Example 2.3. Eu0.95Sr0.05CeAgS3 has an ML-estimated bandgap of 1.63 eV.